Rough figures, taken from calculations and perturbed at random

approximate HSE06 run on zinc-blende InP (F-43m), substitutional Cd on the In site in the first coordination shell of the V_P defect finished: binding energy at E_F = the valence band's top = 1.06 eV
approximate HSE06 run on YF3 (Pnma), Zn atom at an interstitial site in charge state 0, orthorhombic finished: hopping barrier for long-range diffusion (along [0 1 0]) = 0.52 eV
approximate HSE06 run on monoclinic HfO2, 1NN complex of an extra F atom between lattice sites with Lu at a site normally held by Hf (remark: Lu_Hf–F_i(+1) can rearrange into a lower defect; the host may rearrange around Lu_Hf–F_i(+1); a lower state of Lu_Hf–F_i(+1) may be missing; Lu_Hf–F_i(0) can rearrange into a lower defect; the host may rearrange around Lu_Hf–F_i(0); Lu_Hf–F_i can rearrange into a lower defect) finished: transition level above valence band (+1/0) = 0.39 eV
approximate HSE06 run on bixbyite In2O3, first-neighbour pair formed by N on the O sublattice and Al at a site normally held by In finished: binding energy evaluated at the conduction band's bottom = -0.26 eV
approximate HSE06 run on tetragonal GeO2, nearest-neighbour configuration of the F_O substitutional defect and the Sb_Ge substitutional defect finished: association energy for F_O(+1) + Sb_Ge(+1) → F_O–Sb_Ge(+2) = -0.72 eV
approximate HSE06 run on hexagonal La2O3, N on O's site next to Sr on La's site finished: binding energy of the complex formed via N_O(-1) + Sr_La(-1) → N_O–Sr_La(-2) = 0.19 eV
approximate HSE06 run on HfZrO4 (Pc), La on Zr's site next to La on Zr's site, an ordered alloy (remark: La_Zr–La_Zr(0) has rearranged away from the named sites; the host may rearrange around La_Zr–La_Zr(0)) finished: energy lowering upon pairing, La_Zr(0) + La_Zr(0) → La_Zr–La_Zr(0) = 0.54 eV
approximate HSE06 run on 4H-SiC (P63mc), nearest-neighbor pair of scandium in place of one silicon atom and a Mg_Si substitution finished: neutral-state association energy = 0.69 eV
approximate HSE06 run on 2H-WS2 (P63/mmc), first-neighbour pair formed by Cl occupying one S site and Mo at a site normally held by W finished: binding energy for E_F pinned at mid-gap = -0.13 eV
approximate HSE06 run on β-Si3N4, nearest-neighbor pair of a vacancy on the nitrogen site and a B_Si substitution (remark: B_Si–v_N(-2) has rearranged away from the named sites) finished: energy of the 0/-2 transition above the valence band top = 4.79 eV
approximate HSE06 run on α-quartz SiO2, substitutional C on the O site in the first coordination shell of Mg substituting for Si (remark: C_O–Mg_Si(-3) may not be converged) finished: thermodynamic -2/-3 level above the valence band = 6.99 eV
approximate HSE06 run on wurtzite ZnO, empty Zn lattice site in the first coordination shell of substitutional In on the Zn site finished: binding energy at E_F = mid-gap = 0.65 eV
approximate HSE06 run on monoclinic ZrO2, nearest-neighbor pair of a C_O substitution and C replacing an O atom (remark: C_O–C_O(+6) may not be converged; a level of C_O–C_O may be missing) finished: position of the +6/+4 level above the VBM = 0.66 eV
approximate HSE06 run on zinc-blende AlAs, complex of Be on the Al sublattice and one Te atom in place of a host As atom at nearest-neighbour separation finished: neutral complex dissociation energy = 2.99 eV
approximate HSE06 run on β-Ga2O3, Ti_Ga substitutional defect with interstitial H as its nearest neighbour finished: complex binding energy, Ti_Ga(+1) + H_i(+1) → Ti_Ga–H_i(+2) = -0.4 eV
approximate HSE06 run on Si-I, Sb substituting for Si beside Au on the Si site finished: binding energy with pair and constituents neutral = 0.87 eV